Neural-network predictions for possibly hypothetical materials (not first-principles results)

[ML-r²SCAN, quasi-harmonic to first order] orthorhombic Co5AlSi2 in Pbam: αV/3 at room temperature (r2SCAN) = 10.5 10⁻⁶/K
[ML-r²SCAN, quasi-harmonic to first order] orthorhombic Sr3YIn4 in Amm2: αV/3 at room temperature (r2SCAN) = 16.4 10⁻⁶/K
[ML-r²SCAN, quasi-harmonic to first order] rhombohedral cadmium gallate in R-3: αV/3 at room temperature (r2SCAN) = 0.6 10⁻⁶/K
[ML-r²SCAN, quasi-harmonic to first order] cubic TaCo10B3 in Fm-3m: αV/3 at room temperature (r2SCAN) = 10.0 10⁻⁶/K
[ML-r²SCAN] orthorhombic bismuth ferrite in Pnma: αV/3 at room temperature = 10.3 10⁻⁶/K
[ML-r²SCAN, quasi-harmonic to first order] rhombohedral CoGaO3 in R-3c: αV/3 at room temperature (r2SCAN) = 5.9 10⁻⁶/K
[ML-r²SCAN, quasi-harmonic to first order] orthorhombic SrPd5Si3 in Cmcm: αV/3 at room temperature (r2SCAN) = 11.7 10⁻⁶/K
[ML-r²SCAN] TaNbBi2O8 in Pnna: αV/3 at room temperature = 6.4 10⁻⁶/K
[ML-r²SCAN, quasi-harmonic to first order] cubic strontium aluminum tantalate in Fm-3m: αV/3 at room temperature (r2SCAN) = 7.9 10⁻⁶/K
[ML-r²SCAN, quasi-harmonic to first order] tetragonal GaFe5Mo3C2 in P4/mmm: αV/3 at room temperature (r2SCAN) = 8.3 10⁻⁶/K
[ML-r²SCAN, quasi-harmonic to first order] cubic Hf3Sb in Pm-3n: αV/3 at room temperature (r2SCAN) = 9.0 10⁻⁶/K
[ML-r²SCAN, quasi-harmonic to first order] BaBe4SnO7 in P63mc: αV/3 at room temperature (r2SCAN) = 6.5 10⁻⁶/K
[ML-r²SCAN, quasi-harmonic to first order] monoclinic Tm2GeO5 in C2/c: αV/3 at room temperature (r2SCAN) = 5.1 10⁻⁶/K
[ML-r²SCAN, quasi-harmonic to first order] Zr2Ta2Al2N3 in Pmmn: αV/3 at room temperature (r2SCAN) = 6.7 10⁻⁶/K
[ML-r²SCAN+rVV10] orthorhombic Cd2Sn3B4Sb9 in Imm2: αV/3 at room temperature = 6.1 10⁻⁶/K
[ML-r²SCAN+U] orthorhombic Gd7Bi4W7I2O33 in Cmmm: αV/3 at room temperature = 6.7 10⁻⁶/K
[ML-r²SCAN] tetragonal Cu2HgAsSe4 in I-42m: αV/3 at room temperature = 11.1 10⁻⁶/K
[ML-r²SCAN] Zr12Be6GaTe5 in P-6m2: αV/3 at room temperature = 8.7 10⁻⁶/K
[ML-r²SCAN, quasi-harmonic to first order] monoclinic Ru3Cu7 in C2/m: αV/3 at room temperature (r2SCAN) = 11.7 10⁻⁶/K
[ML-r²SCAN+U] rhombohedral FePtO2 in R-3m: αV/3 at room temperature = 6.7 10⁻⁶/K
[ML-r²SCAN, quasi-harmonic to first order] monoclinic ScPa3N6 in P21/m: αV/3 at room temperature (r2SCAN) = 8.6 10⁻⁶/K
[ML-r²SCAN, quasi-harmonic to first order] cubic Pd6Ni16Ge7 in Fm-3m: αV/3 at room temperature (r2SCAN) = 12.6 10⁻⁶/K
[ML-r²SCAN, quasi-harmonic to first order] Y2BiInO7 in P-1: αV/3 at room temperature (r2SCAN) = 8.1 10⁻⁶/K
[ML-r²SCAN] monoclinic C3H9Br2N in P21/c: αV/3 at room temperature = 28.1 10⁻⁶/K